# Properties predicted by machine learning for materials that may not exist (not first-principles results)

crystal  space group  functional  remark  result
P21/c SrBiO3(10-1) on Fd-3m Si(111)  -  ML-r²SCAN+rVV10  this method failed a lab check  work of separation 3.28 J m-2
CsFrTiSe3  C2/m  ML-r²SCAN+rVV10  -  conduction-band effective mass 4.8 m₀
BeRuNOF5  P-1  ML-HSE  -  estimated VBM–CBM gap 3.48 eV
Ni (111)/1L BiOCl junction  -  ML-r²SCAN+rVV10  -  unrelaxed separation energy per unit area 0.51 J m-2